# Learned estimates of DFT results for real and hypothetical materials (not calculations)

[ML-DFT (r2SCAN)] RbClO2F2 (space group Pmn21): largest electromechanical coupling k_t² = 3.05 %
[ML-DFT (r2SCAN)] K2NaLaTc2O10 (space group P-4m2): largest electromechanical coupling k_t² = 0.52 %
[ML-DFT (r2SCAN)] PbIr₄S₈ (space group C2, #5): largest electromechanical coupling k_t² = 0.58 %
[ML-r2SCAN+rVV10 and r2SCAN] MgAlSbPo (space group R3m, #160): largest electromechanical coupling k_t² = 0.10 %
[ML-r2SCAN+U and HSE06] VAs₂O₆ (space group P1, #1): largest electromechanical coupling k_t² = 13.16 %
[ML-DFT (r2SCAN)] Al₂CTe (space group P4̄m2, #115): largest electromechanical coupling k_t² = 0.22 %
[ML-DFT (r2SCAN)] CaAg₂SiS₄ (space group I222, #23): largest electromechanical coupling k_t² = 3.64 %
[ML-DFT (r2SCAN)] KSbAl2O6 (space group Pmn21): largest electromechanical coupling k_t² = 1.21 %
[ML-DFT (r2SCAN)] La₆MgSn₂S₁₄ (space group P3, #143): largest electromechanical coupling k_t² = 10.09 %
[ML-DFT (r2SCAN)] Sr2ZnGe2OSe6 (space group P-421m): largest electromechanical coupling k_t² = 0.39 %
[ML-DFT (r2SCAN)] Tl₄TiS₄ (space group I4mm, #107): largest electromechanical coupling k_t² = 3.74 %
[ML-DFT (r2SCAN)] BaZrGe2O7 (space group C2): largest electromechanical coupling k_t² = 2.01 %
[ML-r2SCAN+U and HSE06] PVO₄ (space group I4₁md, #109): largest electromechanical coupling k_t² = 0.81 %
[ML-r2SCAN+U and HSE06] TcV2MoO6 (space group R3): largest electromechanical coupling k_t² = 0.77 %
[ML-r2SCAN+rVV10 and r2SCAN] K₆ZnW₂S₉ (space group P6₃mc, #186): largest electromechanical coupling k_t² = 0.79 %
[ML-r2SCAN+U and HSE06] CuFeGaO4 (space group P21): largest electromechanical coupling k_t² = 0.11 %
[ML-r2SCAN+rVV10 and r2SCAN] InAl₂As₃ (space group Cc, #9): largest electromechanical coupling k_t² = 0.02 %
[ML-r2SCAN+rVV10 and r2SCAN] Cu₂MoSe₄ (space group I4̄2m, #121): largest electromechanical coupling k_t² = 0.04 %
[ML-DFT (r2SCAN)] ordered CuIn₀.₅Al₀.₅Te₁.₅S₀.₅ (space group P1, #1): largest electromechanical coupling k_t² = 0.24 %
[ML-r2SCAN+rVV10 and HSE06] Rb2Mg3Te4 (space group Pm): largest electromechanical coupling k_t² = 0.68 %
[ML-r2SCAN+rVV10 and r2SCAN] MgGa₂SSe₃ (space group P1, #1): largest electromechanical coupling k_t² = 0.68 %
[ML-DFT (r2SCAN)] barium calcium fluoroborate (space group Cm, #8): largest electromechanical coupling k_t² = 3.71 %
[ML-PBEsol+U] MgSnP₂O₇ (space group C2, #5): largest electromechanical coupling k_t² = 4.31 %
[ML-r2SCAN+rVV10 and r2SCAN] BaAgAuGeSe₄ (space group C2, #5): largest electromechanical coupling k_t² = 1.38 %